Predictions of a model fitted to DFT for materials that may not exist (not first-principles results).

According to ML-HSE06, calcium metaniobate (CaNb₂O₆) [P2] has a predicted band gap of 4.89 eV. According to ML-HSE06, NaTa₃O₆ [Immm] has a predicted band gap of 0.00 eV.